This document contains no calculations or measurements, only machine-learned estimates of what each named method would give. Some random noise has been added.

The value we adopt for the surrogate HSE06 pair stabilization energy (energy saved by combining two neutral defects into a neutral complex) of a single S interstitial and Mn at an interstitial site side by side in SnO2 (P42/mnm) is 2.09 eV.
At the surrogate r2SCAN+rVV10 level, the relaxed work of adhesion for a layer of Hf(0001) on a substrate of baddeleyite-type HfO2(111) with B at an areal density of 8.2 nm^-2 sandwiched between them (remark: this method failed a lab check: a work of adhesion's change between two substrates) is 1.6 J/m².
In this work, the defect-pair binding energy for the Na-on-Si substitution in the first coordination shell of one Pd atom in place of a host Ge atom in SiGe (F-43m) (remark: all defects neutral) at the surrogate HSE06 level is 1.8 eV.
The surrogate HSE06 data give the neutral-state binding energy for an extra Zn atom between lattice sites next to one Ta atom in an interstitial position in silicon as 1.09 eV.
Modelling the Li_i defect adjacent to a single Fe atom replacing Ge in GeO2 (P3121) (remark: all defects neutral) with surrogate HSE06, one finds that the pairwise binding energy is about 4.22 eV.
The value we adopt for the surrogate HSE06 defect-pair binding energy (all species neutral, positive for attraction) of Li occupying one Sn site with substitutional Cl on the O site as its nearest neighbour in rutile SnO2 is 4.5 eV.
For the Co-on-Cd substitution adjacent to a single Ru atom replacing Cd in CdTe, the binding energy (drop in energy from two distant neutral defects to one neutral pair) expected from surrogate HSE06 is about 0.85 eV.
In surrogate r2SCAN, the best-site segregation energy (interface minus semiconductor interior) associated with substitutional Al at the junction of Pt2Si and Si(111) (remark: an idealized interface) is about -1.10 eV.
The pairwise binding energy for silicon with a single Co interstitial sitting right next to an interstitial Na atom (remark: all defects neutral), according to surrogate HSE06, is 1.2 eV.
The value we adopt for the surrogate r2SCAN+rVV10 work of separation (relaxed separated slabs minus the joined interface, per unit area, with the impurity on its preferred side) of Ni(001) on Ta-ended ε-TaN-type TaN(0001) with an amount of Cr equivalent to 0.80 ML between them (remark: this method has passed no lab check, and failed one on pairs that react) is about 5.0 J/m2.
Surrogate HSE06 | a defect pair in rock-salt MgO with interstitial vanadium next to Co at an interstitial site | pair binding strength (energy by which the neutral pair lies below its separate neutral constituents) | 4.1 eV
If surrogate HSE06 is used for a single P atom replacing Ge and the Cd_Ge substitutional defect on neighbouring sites in SiGe, ordered as zinc blende (the real alloy is random), the resulting binding energy (energy released when two neutral defects form a neutral pair) is about 1.2 eV.
The relaxed film-substrate work of separation for CuPd(110) on anti-anatase-type Mo2N(001) with S at an areal density of 4.2 nm^-2 trapped beneath the film (remark: not checked against measurements), according to surrogate r2SCAN, is about 1.4 J/m2.
